These calculated values have been blurred a little, so none is exact

approximate HSE06 predicts that the Nb_Hf-Y_Hf pair in monoclinic HfO2 has a E_C − ε(0/-1) of 1.79 eV.